Properties predicted by machine learning for possibly hypothetical materials.

[ML-r2SCAN+rVV10] Ta(110)/calcite-structured CaCO3(10−14) interface (remark: this method failed a lab check): interfacial work of separation = 0.95 J/m^2
[ML-r2SCAN+rVV10] Rh(111)/δ-MoN-structured MoN(10−11) interface (remark: this method failed a lab check): interfacial work of separation = 4.03 J/m^2
[ML-r2SCAN+rVV10] Ir(111)/Si-terminated caesium chloride-structured RuSi(111) interface (remark: this method failed a lab check): interfacial work of separation = 3.91 J/m^2
[ML-r2SCAN+rVV10] Ag(001)/β-YF3-structured YF3(111) interface (remark: this method failed a lab check): interfacial work of separation = 0.49 J/m^2